Surrogate-model predictions

Task: estimate the surrogate HSE result for a Na–Li defect pair (Na_{Si}–Li_{i}) in α-quartz SiO2 (space group P3221) (remark: shallow levels aren't counted).
Answer: (0/+1) thermodynamic transition level below the conduction band edge 6.74 eV